Properties predicted by machine learning for possibly hypothetical materials (not first-principles results)

Cs3OsO4 (I4/mmm) by ML-DFT-r2SCAN => electronic part of the relative permittivity at the r²SCAN level 3.7
NaLiSi2O5 (P21) by ML-DFT-r2SCAN => electronic part of the relative permittivity at the r²SCAN level 2.4
Pb6In10S21 (C2/m) by ML-DFT-HSE06 => optical permittivity ε_opt 8
LiLa3O5 (P212121) by ML-DFT-r2SCAN => electronic part of the relative permittivity at the r²SCAN level 4.3
Sr2B2Te5 (P-1) by ML-DFT-r2SCAN => optical permittivity ε_opt 6.3
Tl2GeZrS4 (C2/c) by ML-r²SCAN and r²SCAN+rVV10 => optical permittivity ε_opt 10
CaBeZnAs2 (Pnma) by ML-r²SCANh => optical permittivity ε_opt 10
Sr6ZnSb2O12 (I-42m) by ML-r²SCAN and HSE06 => optical permittivity ε_opt 3.5
Li2PbCuO4 (I-4m2) by ML-DFT-r2SCAN => electronic part of the relative permittivity at the r²SCAN level 6.1
Bi2Al2PdO8 (C2/m) by ML-DFT-r2SCAN => optical permittivity ε_opt 5.5
Rb6SnPtSe7 (Fm-3m) by ML-DFT-HSE06 => optical permittivity ε_opt 4.3
Zn3TeSeS (Cc) by ML-DFT-r2SCAN => electronic part of the relative permittivity at the r²SCAN level 6.6
MgZrAs2Se6 (P-3m1) by ML-r²SCAN and r²SCAN+rVV10 => optical permittivity ε_opt 14
Na2ScGaSe4 (P2/m) by ML-DFT-r2SCAN => electronic part of the relative permittivity at the r²SCAN level 7.0
CuGa2AsSe2 (P21/m) by ML-DFT-r2SCAN => optical permittivity ε_opt 10
Fe4Nb2O9 (Pbcn) by ML-DFT-HSE06 => optical permittivity ε_opt 5.0